Estimated by a model fitted to DFT

Task: estimate the surrogate r2SCAN+rVV10 result for Fm-3m Co(111) on P42/nmc Nb4O5(201).
Answer: ideal work of separation 2.76 J m-2

Q: What does surrogate r2SCAN+rVV10 give for a trinickel boride (001) [Pnma]/niobium(100) [Im-3m] junction?
A: The ideal work of separation is 5.33 J m-2.

Q: What does surrogate r2SCAN+rVV10 give for a ditungsten carbide (010) [Pbcn]/CsCuO(100) [Cmcm] junction (remark: this method failed a lab check: work of separation)?
A: The ideal work of separation is 1.58 J m-2.

Q: What does surrogate r2SCAN+rVV10 give for a LaMg(100) [Pm-3m]/nickel monoboride (111) [Cmcm] junction?
A: The ideal work of separation is 3.01 J m-2.

Task: estimate the surrogate r2SCAN+rVV10 result for an iron platinum (001) [P4/mmm]/YCu5(11-21) [P6/mmm] junction.
Answer: ideal work of separation 3.65 J m-2

Q: What does surrogate r2SCAN+rVV10 give for a strontium chloride (110) [Fm-3m]/ScAlN2(110) [Pmc2_1] [wurtzite (10-10)] junction?
A: The ideal work of separation is 1.48 J m-2.

Task: estimate the surrogate r2SCAN+rVV10 result for P-3m1 Ni2In3(01-11) on R-3m BaNiF6(11-20) (remark: this method failed a lab check: work of separation).
Answer: ideal work of separation 1.86 J m-2

Q: What does surrogate r2SCAN+rVV10 give for lithium(110)/TiAl-terminated antiperovskite-type Ti3AlN(111) (remark: this method has passed no lab check, and failed one on pairs that react)?
A: The ideal work of separation is 1.85 J m-2.

Q: What does surrogate r2SCAN+rVV10 give for a lutetium(10-10) [P6_3/mmc]/copper tungsten sulfide (001) [I-42m] junction (remark: this method failed a lab check: work of separation)?
A: The ideal work of separation is 2.3 J m-2.

Q: What does surrogate r2SCAN+rVV10 give for a molybdenum(110) [Im-3m]/cesium oxide (10-14) [R-3m] junction (remark: this method failed a lab check: work of separation)?
A: The ideal work of separation is 0.61 J m-2.

Q: What does surrogate r2SCAN+rVV10 give for a Hf3Te2(001) [I4/mmm]/niobium diboride (0001) [P6/mmm] junction?
A: The ideal work of separation is 2.06 J m-2.

Task: estimate the surrogate r2SCAN+rVV10 result for a rhodium monotelluride (10-10) [P6_3/mmc]/indium phosphide (110) [F-43m] junction (remark: this method failed a lab check: work of separation).
Answer: ideal work of separation 1.29 J m-2